Properties predicted by machine learning for real and hypothetical materials

With ML-HSE06, we obtain for V_Al in tristrontium aluminate (Sr3Al2O6) (space group I4/mmm) (remark: further charges may be stable) a (+1/0) donor level above the valence band of 0.45 eV.
Calculations on Ca2GaVN4 (space group I-4) (temperature: 300) with ML-r²SCAN+rVV10 yield a direction-averaged phonon thermal conductivity of the isotopically pure crystal at 300 K from the Boltzmann transport equation with r2SCAN of 6.4 W/m-K.
Calculations on YSe3 (space group C2) with ML-r²SCAN+rVV10 yield a hole eff. mass of 1.12 mₑ.
With ML-r²SCAN+rVV10, we obtain for Ti2Ni4Sb2As4H3 (space group P21/m) a bulk elastic modulus of 98 GPa.